Estimates, from a fitted model

For each compound: ML-estimated Debye temperature [K]; ML-estimated atomic volume [Å³]; ML-estimated linear thermal expansion coefficient [10⁻⁶ K⁻¹]
Ti3P, 413 15.32 9.9
Rb3SiS3, 190 30.4 28.1
LuRb2SF3, 267 21.1 20.5
Ti0.1Sn0.9O2, 562 11.73 4.5
Be21.94Ni0.06Os, 940 8.30 9.6
FeLa3, 141 30.5 11.2
AlTb2Ge, 299 23.6 12.0
Pd7Fe, 293 14.48 12.6
KCo2O2, 312 14.73 20.3
Mo5P1.09B1.91, 497 12.33 7.5
Co1.71Fe0.29CrGe, 397 11.89 11.9
Ba3MgTaNbO9, 442 13.60 9.1
Rh33Fe17Co17Cu8Al8Cr17 (Fm-3m), 397 12.88 11.8
LuSn2Fe0.94Mn0.06, 240 20.7 14.6
Al2CoSb5, 278 23.7 12.1
AgTe3.9Ir2S0.1 (P-3m1), 146 23.9 10.4
WSc, 271 18.96 6.9
PtS1.52Se0.48, 237 18.75 9.7
Fe4EuN12, 450 11.75 12.1
Ni0.78Mn0.22, 437 11.54 12.5
MnSiIr (Ima2), 356 13.93 9.5
IrBiHf (F-43m), 231 21.2 7.1
Ti0.75Ni0.25Al2, 579 15.36 13.4
TaAgTe5, 146 29.5 15.1